Estimates, from a fitted model

ML-estimated hardness H [GPa]:
Ti0.82Ta0.1Al1.026Sn0.054 | 4.41
Dy2.99Nd0.01Ga5O12 | 14.1
Ga2Pd | 3.27